# Output of a DFT surrogate for materials that may not exist

Calculations on orthorhombic Ag3Sn(100) on rhombohedral Sb2TeSe2(0001) with ML-r²SCAN+rVV10 (remark: this method failed a lab check) yield a work of interfacial separation of 0.47 J/m².
Calculations on the Ag(100)/single-layer WSSe (S side down) contact with ML-r²SCAN+rVV10 yield a rigid work of separation of 0.70 J/m².
With an ML model of the study of a defect (r²SCAN+rVV10, against HSE06's band edges), we obtain for H_{i} in BiRh4TiSc3Te3 in P-43m (remark: further charges may be stable) a ΔEf of the defect at midgap under optimal growth conditions for its formation of 1.73 eV.
Calculations on Pt2Cr3N2 in R-3m with ML-r²SCAN yield a plasma frequency of 3.05 eV.